Neural-network predictions (not first-principles results).

ML-r2SCAN predicts that Sc in the Mo matrix (T = 400 K) has a free energy of segregation to grain boundaries of -0.6 eV.